NbSn electrode on amorphous HfSiO4, interfacial oxygen 4.5 nm⁻² by ML-r2SCAN meta-GGA (remark: a learned potential made the glass; this method failed a lab check) → effective work function 4.83 eV
triclinic La2CrO6 (P-1) by ML-HSE06 hybrid DFT → clamped-ion dielectric permittivity ε(∞) 4.09
InAs/In0.6875Al0.3125As on Al0.25Ga0.75Sb(110) by ML-HSE06 + SOC (remark: this method failed a lab check) → conduction band offset Ec(In0.6875Al0.3125As) − Ec(InAs) 0.27 eV
trigonal Ba3Ti2VO8 (P-3m1), v_{Ti} migration, ion charge: 2, path: the easiest by ML-r²SCAN+U on a learned potential's paths → activation energy for migration 2.52 eV
trigonal GeSi2Te5 (P-3m1) by ML-r²SCAN+rVV10 → bulk elastic modulus 27.1 GPa
tetragonal ZrH2(101) on top of hexagonal K3Bi(0001) by ML-r²SCAN+rVV10 with HSE06 band edges (remark: this method failed a lab check) → ΦBn -0.35 eV
monoclinic Ga2O3 (C2/m), point defect Mg_{Ga} by ML-r2SCAN meta-GGA (remark: further charges may be stable) → acceptor ionization energy (0/-) 1.10 eV
cubic Ba2NiMoS6 (Fm-3m), paired Mo-on-Ni and Ni-on-Mo antisites, charge: 0 by ML-r²SCAN+U → E_f (close antisite pair) 1.72 eV
tetragonal Mg2ZnTeS2 (P-4m2), point defect S_{Te}, in the growth that favours it most by ML-r²SCAN with HSE06 band edges (remark: further charges may be stable) → defect formation enthalpy with the Fermi energy at midgap 0.02 eV
cubic ScB12(100) on top of rhombohedral Bi2Se3(0001) by ML-r²SCAN+rVV10 with HSE06 band edges (remark: this method failed a lab check) → ΦBn -0.73 eV
(1 0 2) tetragonal Ti2RuGe surface (P4/mmm) by an ML model of the study of adsorption in HSE06 (starting from r²SCAN's structures) → HSE06 ΔE_ads(O) -2.49 eV
triclinic La2W19O57 (P-1) by ML-r2SCAN meta-GGA → ΔEf -2.42 eV/atom
ML TiS3 in contact with WSi2(110) by ML-r²SCAN+rVV10 with HSE06 band edges (remark: this method failed a lab check) → ΦBn 0.14 eV
rhombohedral Mg8AgPd2Pt4Au (R3m) by ML-r2SCAN meta-GGA → predicted E_gap 0.00 eV
amorphous Zr0.8Sr0.2O1.8 deposited on GaN by ML-r²SCAN with hybrid band edges (remark: a learned potential made the glass; this method failed a lab check) → ΔEc (Zr0.8Sr0.2O1.8 relative to GaN) 1.64 eV
non-crystalline Hf–B–O–N (22.7 at.% Hf, 17.2 at.% B, 37.9 at.% O and 22.2 at.% N) by ML-r²SCAN+rVV10 (remark: a learned potential made the glass) → formation energy per atom -2.51 eV/atom
orthorhombic SrNi3PdF10 (Cmc2_1), at 300 K by ML-r²SCAN+U → κL (isotopically pure) 1.99 W/(m·K)
(0 1 0) monoclinic RhAuBi6 surface (C2/m) by ML-RPBE → RPBE-calculated carbon adsorption energy ΔE_C* 4.16 eV
a-CuZr (atomic ratio Cu:Zr = 77:23) by ML-r2SCAN meta-GGA (remark: a learned potential made the glass; the modulus is about 15% above a fully relaxed glass's) → Young's modulus 92 GPa
cubic Zn9GaNi3SnPd7 (F-43m) by ML-r2SCAN meta-GGA → bulk elastic modulus 149 GPa
Mn3VSe4 (Pmmm) by ML-HSE06 hybrid DFT → predicted E_gap 2.07 eV
rhombohedral Sr3WO6 (R-3), point defect Sr_{W}, in the growth that favours it most by ML-r²SCAN with HSE06 band edges (remark: further charges may be stable) → defect formation enthalpy with the Fermi energy at midgap 4.57 eV
tetragonal NbAu2Ga (P4/mmm) by ML-GGA-PBEsol → bulk resistivity at room temperature 17.2 μΩ cm
orthorhombic C2H12F6N2Si (Pnnm) by ML-r²SCAN+rVV10 → me* 0.72 m_e
amorphous P0.8Hf0.2O2.4 deposited on InAs by ML-r²SCAN with hybrid band edges (remark: a learned potential made the glass; this method failed a lab check) → ΔEc (P0.8Hf0.2O2.4 relative to InAs) 5.11 eV
monoclinic Cs2KHoF6 (P2_1/c) by ML-r2SCAN meta-GGA → static dielectric constant κ 8.3
hexagonal BeO(11-20)/cubic NaBr(100) by ML-r²SCAN+rVV10 (remark: this method failed a lab check) → ideal work of separation (W_sep) 0.30 J/m^2
non-crystalline GeSbS (atomic ratio Ge:Sb:S = 52:4:44) by ML-r²SCAN with HSE06's shift (remark: a learned potential made the glass; this method failed a lab check) → predicted optical band gap (Tauc) 0.68 eV
topaz-type Al2GeO4F2, point defect Mg_{Al} by ML-DD-RSH-CAM (remark: further charges may be stable) → acceptor ionization energy (0/-) 2.82 eV
orthorhombic SrZrO3(001)/rhombohedral KErS2(10-14), lattice match 2 by ML-r²SCAN+rVV10 (remark: this method failed a lab check) → ideal work of separation (W_sep) 0.98 J/m^2
Cu(111)/Sc2O3(110) by ML-r²SCAN+rVV10 with HSE06 band edges → ΦBn 2.40 eV
tetragonal Nb5Rh3 (P4/mmm) by ML-r2SCAN meta-GGA → bulk elastic modulus 215 GPa